Estimates, from a fitted model

Table. ML-estimated c lattice parameter [nm].
NdGa₃(BS₃)₄ (R32, no. 155), 1.022
NaInF₄ (P3₁, no. 144), 0.782
K3Cr2I9 (P63/mmc), 1.772
NdGeIr (P4/nmm, no. 129), 0.615
BaB₆Co₁₂ (R-3m, no. 166), 1.173
ErGeAu₀.₂₅Pt₀.₇₅ (P6₃mc, no. 186), 0.649
I0.32N0.68F (P63mc), 0.668
FeMnO₃ (P6₃cm, no. 185), 1.168
ScFe₄As₂ (P4₂/mnm, no. 136), 0.4127
CePtSb (P-62m, no. 189), 0.595
Sr3CaMn2O9 (P63/mmc), 1.422
ScNbFe₂O₆ (R3, no. 146), 1.419
Ta2Mn3Si (P63/mmc), 0.726
CaNi₂Ge₂ (I4/mmm, no. 139), 1.009
Sr₀.₇Li₃Ca₀.₃MnN₃ (R-3, no. 148), 1.107
Ca₂.₉₇Ni₁₁.₀₃As₇ (P-6, no. 174), 0.3915
SrCuSi (P-6m2, no. 187), 0.812
CsDySe2 (R-3m), 2.514
K₂SnBr₄ (P4/ncc, no. 130), 1.426
Fe0.19Ni0.81Sb2O4 (P42/mbc), 0.655
Nd₂Al₀.₅Si₂.₃N₃.₅O₃.₇ (P-42₁m, no. 113), 0.532
Hf₅GaSb₃ (P6₃/mcm, no. 193), 0.647
Ni1.56Co0.44ScSbO6 (R3), 1.510
Cr₀.₀₃Co₀.₉₇F₂ (P4₂/mnm, no. 136), 0.3806